Approximate values from a learned model for real and hypothetical materials (not simulated directly)

[ML-HSE06 with spin–orbit coupling] GaP/AlAs, (001) orientation, at the in-plane lattice constant of GaAs (remark: this method failed a lab check): CBM of AlAs relative to GaP = 0.06 eV
[ML-HSE06 on a learned potential's paths] SbPO4 [P2_1/c, No. 14], V_{P} migration, ion charge: 2, path: the easiest: diffusion barrier = 1.92 eV